Surrogate-model predictions

Q: What does surrogate r2SCAN+rVV10 give for Td-TaIrTe4 (001) deposited on orthorhombic Ru2Si (100)?
A: The work of separation is 1.9 J/m².

Q: What does surrogate r2SCAN+rVV10 give for hexagonal NiAs (10-10) deposited on NaCl-type InTe (110)?
A: The work of separation is 0.8 J/m².

Task: estimate the surrogate r2SCAN+rVV10 result for body-centered cubic V (100) deposited on tetragonal ZrAl3 (001).
Answer: work of separation 3.7 J/m²

Q: What does surrogate r2SCAN+rVV10 give for Fm-3m ZrN(100) on P63/mmc PdTe(10-10)?
A: The work of separation is 1.3 J/m².

Q: What does surrogate r2SCAN+rVV10 give for cubic ScPd3 (111) deposited on rhombohedral ZnPdF6 (0001) (remark: this method failed a lab check: work of separation)?
A: The work of separation is 4 J/m².

Q: What does surrogate r2SCAN+rVV10 give for monoclinic SrBiO3 (010) deposited on cubic Y2O3 (110)?
A: The work of separation is 1.2 J/m².

Q: What does surrogate r2SCAN+rVV10 give for CsCl-type TbMg (100) deposited on hexagonal MoC (10-10)?
A: The work of separation is 3.9 J/m².

Q: What does surrogate r2SCAN+rVV10 give for P63/mmc ScTe(10-10) on P-421m BaS3(100) (remark: this method failed a lab check: work of separation)?
A: The work of separation is 1 J/m².